{"compound": "film of hexagonal SrAg5(10-10) on orthorhombic Ag2O3(010)", "method": "ML-r²SCAN+rVV10 with HSE06 band edges", "remark": "this method failed a lab check", "φBn [eV]": 0.19}
{"compound": "film of tetragonal MnPd(001) on cubic BaZrO3(100)", "method": "ML-r²SCAN+rVV10 with HSE06 band edges", "remark": "this method failed a lab check", "φBn [eV]": 0.84}
{"compound": "film of hexagonal Nd(0001) on cubic Li3Sb(111)", "method": "ML-r²SCAN+rVV10 with HSE06 band edges", "remark": "this method failed a lab check; 4f levels left out", "φBn [eV]": 0.20}
{"compound": "P6/mmm ScB2(10-11) on R-3m RbTmO2(0001)", "method": "ML-r²SCAN+rVV10 with HSE06 band edges", "remark": "this method failed a lab check; 4f levels left out", "φBn [eV]": 4.39}
{"compound": "P-62m Pd2Si(11-21) on Pnma TaVO5(100)", "method": "ML-r²SCAN+rVV10 with HSE06 band edges", "remark": "this method failed a lab check", "φBn [eV]": 0.06}
{"compound": "Fm-3m NbC(100) on P4/nmm Bi2OS2(001)", "method": "ML-r²SCAN+rVV10 with HSE06 band edges", "remark": "this method failed a lab check", "φBn [eV]": -0.51}
{"compound": "film of tetragonal RuO2(101) on hexagonal BaNiO3(10-10)", "method": "ML-r²SCAN+rVV10 with HSE06 band edges", "remark": "this method failed a lab check", "φBn [eV]": 0.90}
{"compound": "Fm-3m Au(100) on P63/mmc MoTe2(0001)", "method": "ML-r²SCAN+rVV10 with HSE06 band edges", "remark": "this method failed a lab check", "φBn [eV]": 0.43}
{"compound": "film of hexagonal TaSi2(10-10) on cubic NaCl(110)", "method": "ML-r²SCAN+rVV10 with HSE06 band edges", "remark": "this method failed a lab check", "φBn [eV]": 1.81}
{"compound": "film of cubic TiIr3(100) on orthorhombic Tl2BeF4(100)", "method": "ML-r²SCAN+rVV10 with HSE06 band edges", "remark": "this method failed a lab check", "φBn [eV]": 2.11}
{"compound": "Pm-3m ErMg(111) on P41212 TeO2(100)", "method": "ML-r²SCAN+rVV10 with HSE06 band edges", "remark": "this method failed a lab check; 4f levels left out", "φBn [eV]": 1.24}
{"compound": "film of hexagonal Be(0001) on hexagonal Si3N4(0001)", "method": "ML-r²SCAN+rVV10 with HSE06 band edges", "remark": "this method failed a lab check", "φBn [eV]": 3.97}
{"compound": "P4/mmm TiAl(101) on Fm-3m CdF2(111)", "method": "ML-r²SCAN+rVV10 with HSE06 band edges", "remark": "this method failed a lab check", "φBn [eV]": 0.20}
{"compound": "film of TaN(10-10) [P-62m] on tetragonal Ba2ZrS4(001), fit 2", "method": "ML-r²SCAN+rVV10 with HSE06 band edges", "remark": "this method failed a lab check", "φBn [eV]": -0.78}
{"compound": "Cmmm Ta5B6(010) on Fdd2 Ag2O3(110)", "method": "ML-r²SCAN+rVV10 with HSE06 band edges", "remark": "this method failed a lab check", "φBn [eV]": 0.27}
{"compound": "film of tetragonal HfSiS(001) on cubic Cu2O(111)", "method": "ML-r²SCAN+rVV10 with HSE06 band edges", "remark": "this method failed a lab check", "φBn [eV]": 0.99}